Y8PtSe4S3 (No. 166) / ML-r2SCAN / interband ε2 (1.5 eV) 11.0
Sc4As2O (No. 139) / ML-r2SCAN / interband ε2 (1.5 eV) 11.9
Ac10N9H (No. 83) / ML-r²SCAN+rVV10 / interband ε2 (1.5 eV) 1.22
Ag3Ge4Ru4Pt (No. 160) / ML-r2SCAN / interband ε2 (1.5 eV) 24.4
Hf3Ir2Cu (No. 65) / ML-r2SCAN / interband ε2 (1.5 eV) 23.8
Cu4Sn2ZnSb (No. 139) / ML-r2SCAN / interband ε2 (1.5 eV) 28.6
CsHo2MnSnTe5 (R-3m) / ML-r2SCAN / interband ε2 (1.5 eV) 2.35
MgIr2Ga (P4/mmm) / ML-r2SCAN / interband ε2 (1.5 eV) 7.0
Sr4Mg2AlW5Au4 (No. 113) / ML-r2SCAN / interband ε2 (1.5 eV) 23.0
Tl6GeSe2 (No. 189) / ML-r2SCAN / interband ε2 (1.5 eV) 18.9
SrPd2Si2 (Fddd) / ML-r2SCAN / interband ε2 (1.5 eV) 16.4
YFe3Si7 (R-3c) / ML-r2SCAN / interband ε2 (1.5 eV) 17.6
Dy3Tl5 (No. 63) / ML-r2SCAN / interband ε2 (1.5 eV) 29.9
Ti4NiSnC2 (P-6m2) / ML-r2SCAN / interband ε2 (1.5 eV) 21.1
Li3Ta2Ga2Si8Ru9 (No. 10) / ML-r2SCAN / interband ε2 (1.5 eV) 15.2
Ta12Sn3Bi (Pmmm) / ML-r2SCAN / interband ε2 (1.5 eV) 28.7
CaSc6Mg (No. 187) / ML-r2SCAN / interband ε2 (1.5 eV) 20.5
TiVMoCo (F-43m) / ML-r2SCAN / interband ε2 (1.5 eV) 46.4
Y4VSe2O (Cm) / ML-r2SCAN / interband ε2 (1.5 eV) 12.8
BaScSnGe (No. 38) / ML-r2SCAN / interband ε2 (1.5 eV) 13.0
Sc6PdSb2 (P-62m) / ML-r2SCAN / interband ε2 (1.5 eV) 18.9
AcAu2Al (P63/mmc) / ML-r2SCAN / interband ε2 (1.5 eV) 15.7
Ca2LiAl7 (No. 115) / ML-r2SCAN / interband ε2 (1.5 eV) 26.6
La2Rh4CuP3 (P-4m2) / ML-r2SCAN / interband ε2 (1.5 eV) 22.0